{"compound": "Cd15Te4Se6I10", "space_group": "P2", "method": "ML-r2SCAN and r2SCAN+rVV10", "highest polar LO phonon frequency [cm-1]": 214}
{"compound": "sodium metagallate", "space_group": "Pna2_1", "method": "ML-r²SCAN", "highest polar LO phonon frequency [cm-1]": 752}
{"compound": "ErSF", "space_group": "P4/nmm", "method": "ML-r²SCAN", "highest polar LO phonon frequency [cm-1]": 429}
{"compound": "SrMg31O32", "space_group": "Pm-3m", "method": "ML-r2SCAN+U and HSE06", "highest polar LO phonon frequency [cm-1]": 716}